Estimates only: a machine-learned model predicted what each named method would give, and no value below is a calculation or measurement. Some random noise has been added.

Note on P on O's site next to interstitial vanadium in alpha-quartz GeO2 (P3121): pair binding energy for neutral defects (energy released on pairing) with ML-predicted hybrid DFT (HSE06) is 3.28 eV.
Based on ML-predicted hybrid DFT (HSE06), the binding energy (energy released on pairing) for neutral defects for the Cuᵢ–Sᵢ complex in zinc-blende gallium arsenide (F4̄3m, no. 216) is estimated at 1.0 eV.
The binding energy for neutral defects (positive if bound) for the Bi$_\text{B}$-Zr$_\text{i}$ complex in zinc blende boron arsenide, according to ML-predicted hybrid DFT (HSE06), is about 0.2 eV.
This section concerns Fe at an interstitial site paired with an Al atom occupying a Zr lattice site (Fe_i–Al_Zr) in hafnium zirconium oxide HfZrO4 (Pc, long-range-ordered alloy), whose binding energy (positive if they attract) (between neutral defects) in ML-predicted hybrid DFT (HSE06) is 5.48 eV.
The pair binding energy (positive if bound) for neutral pair from neutral constituents that ML-predicted hybrid DFT (HSE06) assigns to a Pd–Mn defect pair (Pd_Si–Mn_i) in sinoite (Si2N2O) is 6.30 eV.
ML-predicted hybrid DFT (HSE06) puts the binding energy (positive if they attract) (between neutral defects) for Li on Al's site next to interstitial O in rhombohedral LaAlO3 (R-3c) at 0.17 eV.
System: a complex of a vacant O site and a Re-on-In substitution in monoclinic IGZO (InGaZnO4) (P2/m, no. 10, an ordered alloy); functional: ML-predicted hybrid DFT (HSE06); binding energy (positive if they attract) (between neutral defects): about -0.1 eV.
Entry for a Na-on-Si substitution neighboring Fe at an interstitial site in zircon-type ZrSiO₄: ML-predicted hybrid DFT (HSE06) binding energy (positive if they attract) (between neutral defects) = about 7.3 eV.
